Estimates from a network trained on simulations (not simulated directly).

Formula, Symmetry, Case, Functional, Remark, Result
monoclinic BiBa3Na3P4, P2/m, -, ML-DFT (r2SCAN), -, high-frequency relative permittivity 8
HfRh3 on BeTe(001), -, -, ML-r²SCAN with HSE06 band edges, this method failed a lab check, Φ_Bn 2.0 eV
K2UOTe3, Pnma, -, ML-r²SCAN+rVV10, -, m_e* 7 m_0
(113) monoclinic Mg8Co3 surface, C2/m, -, an ML model of the study of adsorption in HSE06+D4 (starting from r²SCAN's structures), -, CO adsorption energy (HSE06+D4) -2.0 eV
a-Si0.65B0.35 (density 2.021 g/cm³), -, -, ML-r²SCAN+rVV10, a learned potential made the glass, tensile modulus 107 GPa
Ta5Mo4, I4/mmm, (001) surface, ML-DFT (r2SCAN), -, specific surface energy 3.1 J/m2
monoclinic Ru5Tb8C12, C2/m, -, ML-DFT (r2SCAN), -, modulus of elasticity in shear 67 GPa
Pb(001) on MgF2(101) (rutile structure), -, -, ML-r²SCAN+rVV10, this method failed a lab check, work of interfacial separation per unit area 0.3 J/m2
(010) orthorhombic SnAuNa4 surface, Fmmm, -, ML-DFT (r2SCAN), -, workfunction 2.5 eV
ZnInPS, Pmn21, -, ML-hybrid DFT (HSE06), -, estimated energy band gap 1.9 eV
hexagonal NbSe2(0001)/cubic MgS(100) stack, -, -, ML-r²SCAN+rVV10, this method failed a lab check, interface separation energy 0.4 J/m2
KNa2Sr12P6I9, Fm-3m, -, ML-DFT (r2SCAN), -, m_e* 0.5 m_0
a-Ge44In33Sb23, -, -, ML-r²SCAN+rVV10, a learned potential made the glass, mass per unit volume 6.1 g cm⁻³
PtGe2 on a GaN(0001) substrate, -, -, ML-r²SCAN with HSE06 band edges, this method failed a lab check, Φ_Bn 1.2 eV
Cr on an AlN(000-1) substrate, -, -, ML-DFT (r2SCAN), -, interfacial energy 3.3 J/m2
rhombohedral U3MnCs2O11, R-3c, -, ML-r²SCAN+U, -, modulus of elasticity in shear 41 GPa